A fitted model's guesses (not first-principles results).

We ran ML-r2SCAN+rVV10 on Ac2InTe [Cmcm] and found that its elastic constant (C66) is 19.1 GPa.